Estimated by a model fitted to DFT

[ML-predicted HSE06 hybrid DFT] monoclinic HfO2 (P21/c), Ta–Li complex (Ta_Hf–Li_i): E_bind (positive means attraction) for Ta_Hf⁰ + Li_i¹⁺ → (Ta_Hf–Li_i)¹⁺ = 0.18 eV
[ML-estimated HSE06 hybrid DFT] 4H-SiC (P63mc), K on Si's site next to a vacancy of C: E_bind (positive means attraction) for K_Si²⁻ + V_C⁰ → (K_Si–V_C)²⁻ = 4.88 eV
[estimated HSE06 hybrid DFT] α-Al2O3 (R-3c), Cu–Cu complex (Cu_Al–Cu_i): E_bind (positive means attraction) for Cu_Al²⁻ + Cu_i¹⁻ → (Cu_Al–Cu_i)³⁻ = 0.19 eV